Surrogate-model predictions

CeO2 (111)/Xe (111) interface | ML-r2SCAN+rVV10 | work of separation (WoS) 0.17 J/m^2
Pm-3m RuAl(111) on P-3m1 MgI2(0001) | ML-r2SCAN+rVV10 (remark: this method failed a lab check: work of separation) | work of separation (WoS) 0.76 J/m^2
Pa-3 PdAs2(110) on Fddd Sc2S3(001) | ML-r2SCAN+rVV10 (remark: this method failed a lab check: work of separation) | work of separation (WoS) 0.74 J/m^2
ScAl3 (100)/SrHfO3 (010) interface | ML-r2SCAN+rVV10 (remark: this method failed a lab check: work of separation) | work of separation (WoS) 1.76 J/m^2
Ti2GaC (0001)/DyCl3 (010) interface | ML-r2SCAN+rVV10 (remark: this method failed a lab check: work of separation) | work of separation (WoS) 1.65 J/m^2
Ag2SeO4 (011)/Zn2SnO4 (010) [spinel (110)] interface | ML-r2SCAN+rVV10 | work of separation (WoS) 1.25 J/m^2
Pnma HfSi(110) on Pm-3m TlCl(110) | ML-r2SCAN+rVV10 (remark: this method failed a lab check: work of separation) | work of separation (WoS) 1.18 J/m^2
Fd-3m Ge(110) on P63/mmc InGaO3(0001) | ML-r2SCAN+rVV10 | work of separation (WoS) 1.56 J/m^2